Estimates, from a fitted model

# ML-estimated E_g [eV]; ML-estimated volume modulus [GPa]; ML-estimated volume per atom [Å³]; ML-estimated room-temperature thermal conductivity [W/(m K)]
SrBe2P2 = 1.6, 76, 17.3, 7.9
C4H5N2S = 3.4, 10.5, 10.9, 3.16
Eu3WSe5 = 1.1, 48.7, 26, 1.16
GdIS = 3.6, 27.4, 32, 1.30
KYbSiO4 = 4.3, 95, 13.8, 3.86
CsCd4In5S12 = 2.4, 45.4, 25, 1.35
SnZr0.59Ti0.41Se3 = 0.79, 32.1, 25, 0.79
Cs2Ag0.3K0.7Cl2I = 4.9, 15.2, 40, 0.363
Li3Hf2F11 = 10.1, 58, 11.4, 3.19
Ba1.9Sr0.1CrO5 = 2.0, 58, 16.8, 1.63
RbTaGeO5 = 4.2, 85, 15.3, 1.90
Si(MgSe2)2 = 3.0, 51, 23, 1.66
Dy3Al0.75Ga0.25S6 = 2.8, 78, 22, 1.41
CuBiAs2Se6 = 0.9, 33.3, 25, 0.95
Cs2BaGe3S8 = 3.3, 19.2, 29, 0.68
Li3YCrN3 = 1.4, 101, 10.6, 4.16
Mg0.2Cd0.8S = 2.9, 60, 24, 4.75
CdSb6S8Br4 = 2.0, 23.7, 26, 0.70
GaAs0.8Bi0.2 = 0.50, 71, 24, 6.3
Yb(AsS2)2 = 1.5, 30.4, 23, 1.38
NdIn2.88Gd0.12S6 = 1.2, 70, 22, 0.99
Sr2COsO6 (No. 14) = 1.1, 111, 12.7, 2.12
CaIn2Te4 = 1.2, 24.8, 34, 0.75
Zn0.1Cd0.9Se = 1.8, 54, 27, 3.72
CsNa0.6Er2Ag2.4Te5 = 1.3, 28.7, 31, 0.50
KEr0.8Gd0.2Se4 = 1.6, 34.7, 27, 1.04
Sr4Re3H29 = 3.7, 29.8, 9.8, 2.11
K4Rb4B2SeO10 = 4.2, 33.9, 17.7, 0.94
SIn2Se2 = 1.9, 30.3, 27, 1.45
KInO2 = 3.8, 98, 14.3, 5.9
CuRbHgI (No. 2) = 2.5, 17.5, 33, 0.68
Sm3Tm2Ta3O15 = 4.5, 156, 13.0, 1.69